Estimates, from a fitted model

Columns: ML-estimated formation enthalpy [eV/atom]; ML-estimated melting point [kelvins]; ML-estimated bulk modulus [GPa]
cubic CuTl [Fd-3m], 0.08 700 62
GaSn, -0.02 400 51
Fe6Mn5, -0.02 1500 130
C6S6, 0.37 220 4.1
Ba3Al2Pd3S9, -1.44 1400 47
Gd9PrNb3FeO24, -3.47 2100 140
hexagonal Mn2SPd9 [P6/mmm], -0.29 1400 150
SrSc2O4 (strontium scandate), -3.73 2400 150